Surrogate-model predictions

At the ML-estimated r2SCAN+rVV10 level, Pt(111)/ThO₂(111) (remark: this method failed a lab check: a work of adhesion's change between two substrates) shows an interface separation energy of 1.26 J m-2.
At the ML-estimated r2SCAN+rVV10 level, CoB(110) [Pnma] on Ta(110) [Im-3m] shows a work of separation per unit area of 5.64 J m-2.
At the ML-estimated r2SCAN+rVV10 level, Fm-3m Ir(111) on Fm-3m HfO2(110) (remark: this method failed a lab check: work of separation) shows a work of separation per unit area of 1.63 J m-2.
According to ML-estimated r2SCAN+rVV10, Sb₂Te(0001) [P-3m1] on SiS₂(100) [Ibam] (remark: this method failed a lab check: work of separation) has a work of separation per unit area of 0.17 J m-2.